crystal	symmetry	case	theory	remark	result
cobalt aluminide (110) coating on zircon-structured hafnium silicate (101)	-	-	ML-r²SCAN+rVV10 with HSE06 band edges	-	electron barrier 3.48 eV
Ni3O5H4	#62	at 300 K	ML-r²SCAN+U	-	isotopically pure lattice thermal conductivity 9.9 W/(m K)
Ti2PtLi	#225	(331)-oriented surface	ML-GGA-PBEsol	-	surface energy 1.82 J/m²
interface of In0.125Ga0.875As0.8125P0.1875 with Al0.75In0.25As, pseudomorphic on GaAs(001)	-	-	ML-HSE06 + spin-orbit coupling	this method failed a lab check	electron barrier from the first layer into the second 0.21 eV